| Formula | Space group | Theory | Fermi-level density of states [per eV per atom] |
|---|---|---|---|
| La-Rh-Ni compound LaRh2Ni2 | I4/mmm | ML-r²SCAN | 0.73 |
| HfSbTeRh3 | P-3m1 | ML-r²SCAN | 0.520 |
| Pd-Al-Sn compound Pd9Al2Sn | P4/mmm | ML-r²SCAN | 0.72 |
| CoRh3Zn2 | P4/mmm | ML-r²SCAN | 0.475 |